ML-DFT-PBEsol gives Zr3Ta3N in #109 a predicted energy band gap of 0.0 eV. ML-DFT-r2SCAN gives Ru3MnV2 in #123 a predicted energy band gap of 0.0 eV. ML-DFT-r2SCAN gives Al4Sc15Y5Sb8 in #81 a predicted energy band gap of 0.0 eV. ML-DFT-PBEsol predicts that Cs3SiNi3O7 in C2/m has a predicted energy band gap of 0.1 eV. ML-r²SCAN+rVV10 gives Bi5Ag2In8Se22 in #164 a predicted energy band gap of 0.0 eV. ML-DFT-r2SCAN gives Ir5Zn2 in #15 a predicted energy band gap of 0.0 eV. ML-DFT-r2SCAN gives Al2Ga6Ca in #71 a predicted energy band gap of 0.0 eV. ML-r²SCAN+rVV10 gives ZnY2Se2S2 in C2 a predicted energy band gap of 1.8 eV.